Estimated by a model fitted to DFT

| formula | space group | system | method | remark | result |
|---|---|---|---|---|---|
| alpha-Al2O3 | R-3c | Be on Al's site next to Y on Al's site | estimated DFT-HSE06 | shallow levels aren't counted | (+2/+1) level relative to the valence band maximum 0.33 eV |
| monoclinic gallium sesquioxide | - | C_i–N_O | ML-estimated DFT-HSE06 | shallow levels aren't counted | (+2/+1) level relative to the valence band maximum 1.15 eV |
| cubic Y2O3 | Ia-3 | N on O's site next to interstitial F | surrogate DFT-HSE06 | shallow levels aren't counted | (+3/+2) level relative to the valence band maximum 1.47 eV |
| beta-trisilicon tetranitride | P63/m | Sn_Si–Sn_Si | ML-DFT-HSE06 | shallow levels aren't counted | (0/-2) level relative to the valence band maximum 4.11 eV |
| monoclinic zirconium(IV) oxide | P21/c | Y_Zr–W_Zr | surrogate DFT-HSE06 | shallow levels aren't counted | (+1/0) level relative to the valence band maximum 3.16 eV |
| germanium | - | Li_i–C_i | estimated DFT-HSE06 | shallow levels aren't counted | (+1/0) level relative to the valence band maximum 0.37 eV |
| 4H-carborundum | - | Na_C–Mg_Si | ML-predicted DFT-HSE06 | shallow levels aren't counted | (0/-1) level relative to the valence band maximum 1.79 eV |
| zinc-blende SiGe | F-43m | O on Si's site next to Sn on Si's site, an ordered alloy | ML-predicted DFT-HSE06 | shallow levels aren't counted | (+1/0) level relative to the valence band maximum 0.3 eV |
| tetragonal SrTiO3 | I4/mcm | Ag on Ti's site next to Mo on Sr's site | ML-DFT-HSE06 | shallow levels aren't counted | (-1/-2) level relative to the valence band maximum 2.61 eV |
| bixbyite In2O3 | Ia-3 | N on O's site next to interstitial Fe | ML-estimated DFT-HSE06 | shallow levels aren't counted | (+5/+4) level relative to the valence band maximum 0.52 eV |
| hexagonal La2O3 | P-3m1 | Ag on La's site next to Ge on La's site | ML-DFT-HSE06 | shallow levels aren't counted | (-3/-5) level relative to the valence band maximum 4.71 eV |
| wurtzite beryllium monoxide | - | H_i–Ga_O | surrogate DFT-HSE06 | shallow levels aren't counted | (+6/+4) level relative to the valence band maximum 0.26 eV |
| gallium mononitride | - | O_i–C_i | estimated DFT-HSE06 | shallow levels aren't counted | (0/-2) level relative to the valence band maximum 2.96 eV |
| gallium monoarsenide | - | Li_Ga–Be_Ga | ML-estimated DFT-HSE06 | shallow levels aren't counted | (0/-1) level relative to the valence band maximum 0.1 eV |
| molybdenite (moly disulfide) | P63/mmc | Ti_Mo–Lu_Mo | estimated DFT-HSE06 | shallow levels aren't counted | (-1/-2) level relative to the valence band maximum 0.67 eV |
| cubic diamond (carbon) | - | N_i–In_C | estimated DFT-HSE06 | shallow levels aren't counted | (+1/0) level relative to the valence band maximum 0.65 eV |
| low quartz (silicon(IV) oxide) | - | Na_Si–Cd_Si | ML-estimated DFT-HSE06 | shallow levels aren't counted | (-3/-4) level relative to the valence band maximum 4.51 eV |
| ordered Hf0.5Zr0.5O2 | Pc | Y_Zr–Na_Zr, an ordered alloy | ML-estimated DFT-HSE06 | shallow levels aren't counted | (0/-1) level relative to the valence band maximum 0.96 eV |
| ferroelectric orthorhombic hafnium(IV) oxide | - | In_Hf–F_O | ML-DFT-HSE06 | shallow levels aren't counted | (+1/0) level relative to the valence band maximum 0.41 eV |
| tetragonal rutile tin(IV) oxide | - | Ta_Sn–Mn_Sn | ML-DFT-HSE06 | shallow levels aren't counted | (+3/+2) level relative to the valence band maximum 0.04 eV |
| cubic calcium difluoride | - | Sn_Ca–Ba_Ca | surrogate DFT-HSE06 | shallow levels aren't counted | (0/-1) level relative to the valence band maximum 8.27 eV |
| 2H-WSe2 | P63/mmc | Ta on W's site next to Ta on W's site | surrogate DFT-HSE06 | shallow levels aren't counted | (-1/-2) level relative to the valence band maximum 0.4 eV |
| CuAu-type In0.5Ga0.5As | - | V_In–Ta_In, an ordered alloy | estimated DFT-HSE06 | shallow levels aren't counted | (0/-1) level relative to the valence band maximum 0.37 eV |
| disilicon dinitride oxide | Cmc21 | V_N–Cd_Si | ML-estimated DFT-HSE06 | shallow levels aren't counted | (0/-1) level relative to the valence band maximum 1.49 eV |
| C-type scandium sesquioxide | - | Hf_Sc–Al_Sc | estimated DFT-HSE06 | shallow levels aren't counted | (-1/-2) level relative to the valence band maximum 5.69 eV |
| h-boron nitride | - | Zr_B–La_B | estimated DFT-HSE06 | shallow levels aren't counted | (+2/+1) level relative to the valence band maximum 0.75 eV |
| aluminium nitride | - | Na_i–Fe_Al | surrogate DFT-HSE06 | shallow levels aren't counted | (0/-1) level relative to the valence band maximum 5.53 eV |
| tetragonal germanium(IV) oxide | - | defect pair of a vanadium interstitial defect and a vanadium interstitial defect | surrogate DFT-HSE06 | shallow levels aren't counted | (+4/+3) level relative to the valence band maximum 1.87 eV |
| elemental silicon | - | Pt_Si–Au_Si | estimated DFT-HSE06 | shallow levels aren't counted | (+1/0) level relative to the valence band maximum 0.31 eV |
| indium gallium zinc oxide | P2/m | Ti_Ga–Ca_In, an ordered alloy | ML-predicted DFT-HSE06 | shallow levels aren't counted | (+1/0) level relative to the valence band maximum 0.15 eV |